{"formula": "CdAl2TeBr6", "sg": "C2/c", "xc": "ML-r²SCAN", "predicted band gap Eg [eV]": 2.9}
{"formula": "Cmcm TiSi2(010) on Fm-3m DyH2(111)", "xc": "ML-r²SCAN+rVV10", "remark": "this method failed a lab check", "W_sep [J m-2]": 2.3}
{"formula": "Y3ZnCu10Ni3", "sg": "Immm", "xc": "ML-r²SCAN", "bulk resistivity at room temperature [micro-ohm cm]": 18}
{"formula": "Pd2InSb", "sg": "Pm", "xc": "ML-r²SCAN", "ΔHf [eV atom⁻¹]": -0.5}
{"formula": "RhTe2–β-Ga2O3(-201) interface", "xc": "ML-r²SCAN with HSE06 band edges", "remark": "this method failed a lab check", "electron Schottky barrier [eV]": 1.5}
{"formula": "MgY–AlP(001) interface", "xc": "ML-r²SCAN with HSE06 band edges", "remark": "this method failed a lab check", "electron Schottky barrier [eV]": 0.2}
{"formula": "MoTe2 monolayer/NbSe2", "xc": "ML-r²SCAN+rVV10 with HSE06 band edges", "remark": "this method failed a lab check", "electron Schottky barrier [eV]": 1.4}
{"formula": "GeAs3PSe8", "sg": "F-43m", "xc": "ML-r²SCAN and r²SCAN+rVV10", "εs": 17}